Formula  Symmetry  System  Theory  Remark  Result
thallium silver iodide (Tl₂AgI₃)  R3̄, #148  -  ML-r2SCAN+rVV10  -  shear modulus G 7.9 GPa
a-Sn₄Se₉₆  -  -  ML-r2SCAN  a learned potential made the glass  static k value 8.6
C₁₂H₁₁N₃O  P4₁2₁2, #92  -  ML-HSE06  -  high-frequency dielectric constant ε_∞ 2.83
WNi₃Cu₂ intermetallic  C2/m, #12  (201̄) slab  ML-r2SCAN  -  E_surf 2.32 J m⁻²